compound	symmetry	case	functional	remark	transition level above valence band (+1/0) [eV]
CaZrGe2O7	C2	La on Ca's site	ML-HSE	further charges may be stable	5.2
SrBe2As2	I4/mmm, tetragonal	beryllium self-interstitial (Be(i))	ML-r2SCAN+rVV10 with HSE06 band edges	further charges may be stable	0.9